1. a-SiO2/a-HfO2 (oxide layer: 50% Dy + 50% Gd): ML-DFT (r2SCAN) (remark: a learned potential made the glass; this method failed a lab check; the HfO2 is largely crystalline) ΔV_th -0.416 V
2. a-SiO2/a-HfO2 (oxide layer: 75% Ti + 25% Zr): ML-DFT (r2SCAN) (remark: a learned potential made the glass; this method failed a lab check; the HfO2 is largely crystalline) ΔV_th -0.066 V
3. a-SiO2/a-HfO2 (oxide layer: 75% Rb + 25% Sr): ML-DFT (r2SCAN) (remark: a learned potential made the glass; this method failed a lab check; the HfO2 is largely crystalline) ΔV_th -2.014 V
4. a-SiO2/a-HfO2 (oxide layer: 50% Rb + 50% Eu): ML-DFT (r2SCAN) (remark: a learned potential made the glass; this method failed a lab check; the HfO2 is largely crystalline) ΔV_th -1.303 V
5. a-SiO2/a-HfO2 (oxide layer: 50% Ba + 50% Rb): ML-DFT (r2SCAN) (remark: a learned potential made the glass; this method failed a lab check; the HfO2 is largely crystalline) ΔV_th -1.798 V
6. a-SiO2/a-HfO2 (oxide layer: 50% Be + 50% Ce): ML-DFT (r2SCAN) (remark: a learned potential made the glass; this method failed a lab check; the HfO2 is largely crystalline) ΔV_th -0.318 V
7. a-SiO2/a-HfO2 (oxide layer: 75% Rb + 25% Al): ML-DFT (r2SCAN) (remark: a learned potential made the glass; this method failed a lab check; the HfO2 is largely crystalline) ΔV_th -1.631 V
8. a-SiO2/a-HfO2 (oxide layer: 75% Ge + 25% Tc): ML-DFT (r2SCAN) (remark: a learned potential made the glass; this method failed a lab check; the HfO2 is largely crystalline) ΔV_th -0.177 V
9. a-SiO2/a-HfO2 (oxide layer: 75% Be + 25% Ga): ML-DFT (r2SCAN) (remark: a learned potential made the glass; this method failed a lab check; the HfO2 is largely crystalline) ΔV_th 0.136 V
10. a-SiO2/a-HfO2 (oxide layer: 75% B + 25% Ga): ML-DFT (r2SCAN) (remark: a learned potential made the glass; this method failed a lab check; the HfO2 is largely crystalline) ΔV_th -0.067 V
11. a-SiO2/a-HfO2 (oxide layer: 75% Ra + 25% Dy): ML-DFT (r2SCAN) (remark: a learned potential made the glass; this method failed a lab check; the HfO2 is largely crystalline) ΔV_th -0.944 V
12. a-SiO2/thulium oxide/a-HfO2 heterostructure with an interlayer cation sheet density of 3.6×10¹⁴ cm⁻²: ML-DFT (r2SCAN) (remark: a learned potential made the glass; this method failed a lab check; the HfO2 is largely crystalline) ΔV_th -0.244 V
13. amorphous SiO2/HfO2 with an oxide layer of 50% Ag and 50% Ca: ML-DFT (r2SCAN) (remark: a learned potential made the glass; this method failed a lab check; the HfO2 is largely crystalline) ΔV_th -1.032 V
14. amorphous SiO2/HfO2 with an oxide layer of 75% Ca and 25% Eu: ML-DFT (r2SCAN) (remark: a learned potential made the glass; this method failed a lab check; the HfO2 is largely crystalline) ΔV_th -0.768 V
15. amorphous SiO2/HfO2 with an oxide layer of 75% Dy and 25% Tl: ML-DFT (r2SCAN) (remark: a learned potential made the glass; this method failed a lab check; the HfO2 is largely crystalline) ΔV_th -0.589 V
16. amorphous SiO2/HfO2 with an oxide layer of 75% U and 25% Sr: ML-DFT (r2SCAN) (remark: a learned potential made the glass; this method failed a lab check; the HfO2 is largely crystalline) ΔV_th -0.350 V